Machine-learning estimates for possibly hypothetical materials (not simulated directly).

glassy Hf₀.₇₆La₀.₁₅Al₀.₀₉O₀.₅₁₃N₀.₉₁₂ by ML-r²SCAN+rVV10 (remark: a learned potential made the glass) -> density 8.96 g/cm³
amorphous Fe77Zn23 by ML-r2SCAN meta-GGA (remark: a learned potential made the glass) -> density 7.64 g/cm³
amorphous La39Zr25Ti23Sr13 oxide by ML-r²SCAN+rVV10 (remark: a learned potential made the glass) -> density 5.35 g/cm³
amorphous Ta69Bi31 oxide by ML-r²SCAN+rVV10 (remark: a learned potential made the glass) -> density 8.07 g/cm³
glassy 52.7Ta₂O₅·47.3HfO₂ by ML-r²SCAN+rVV10 (remark: a learned potential made the glass) -> density 8.10 g/cm³
glassy 24.1La₂O₃·42.8ZrO₂·13.8Sc₂O₃·19.3TiO₂ by ML-r²SCAN+rVV10 (remark: a learned potential made the glass) -> density 5.34 g/cm³
amorphous Si70Ti30 oxide by ML-r²SCAN+rVV10 (remark: a learned potential made the glass) -> density 2.53 g/cm³
glassy Ge₁₅P₇Te₃₀Se₄₈ by ML-r²SCAN+rVV10 (remark: a learned potential made the glass) -> density 4.60 g/cm³
glassy Zr₃₉Sb₂₇S₃₄ by ML-r²SCAN+rVV10 (remark: a learned potential made the glass) -> density 5.50 g/cm³
glassy 32.5Sc₂O₃·30.1Al₂O₃·37.4SrO by ML-r²SCAN+rVV10 (remark: a learned potential made the glass) -> density 3.70 g/cm³
amorphous Sb27Se40S33 by ML-r²SCAN+rVV10 (remark: a learned potential made the glass) -> density 4.34 g/cm³
amorphous Ti44Ge29Zr27 oxide by ML-r²SCAN+rVV10 (remark: a learned potential made the glass) -> density 4.42 g/cm³
amorphous Sc87Lu13 oxide by ML-r²SCAN+rVV10 (remark: a learned potential made the glass) -> density 4.63 g/cm³
amorphous Al43La33Y24 oxynitride with 13% N by ML-r²SCAN+rVV10 (remark: a learned potential made the glass) -> density 4.87 g/cm³
glassy Mg₂₅P₃₅Se₄₀ by ML-r²SCAN+rVV10 (remark: a learned potential made the glass) -> density 3.48 g/cm³
glassy 69.4HfO₂·15.6Al₂O₃·15TiO₂ by ML-r²SCAN+rVV10 (remark: a learned potential made the glass) -> density 7.46 g/cm³
amorphous Ni71B29 oxide by ML-r²SCAN+rVV10 (remark: a learned potential made the glass) -> density 4.47 g/cm³
glassy (In₂O₃)₀.₄₂₉(ZnO)₀.₄₂₉(SnO₂)₀.₁₄₃ by ML-r²SCAN+rVV10 (remark: a learned potential made the glass) -> density 6.58 g/cm³
amorphous Hf50Co42Al8 oxide by ML-r²SCAN+rVV10 (remark: a learned potential made the glass) -> density 7.85 g/cm³
glassy (SnO₂)₀.₈₀₂(Ga₂O₃)₀.₁₁₄(In₂O₃)₀.₀₈₄ by ML-r²SCAN+rVV10 (remark: a learned potential made the glass) -> density 6.45 g/cm³
glassy 87ZrO₂·13TeO₂ by ML-r²SCAN+rVV10 (remark: a learned potential made the glass) -> density 5.49 g/cm³
glassy 33.1Na₂O·56.1SiO₂·10.8Al₂O₃ by ML-r²SCAN+rVV10 (remark: a learned potential made the glass) -> density 2.43 g/cm³
amorphous Si39Y35Al26 oxynitride with 30% N by ML-r²SCAN+rVV10 (remark: a learned potential made the glass) -> density 3.82 g/cm³
non-crystalline Co₈₃Si₁₇ by ML-r2SCAN meta-GGA (remark: a learned potential made the glass) -> density 8.14 g/cm³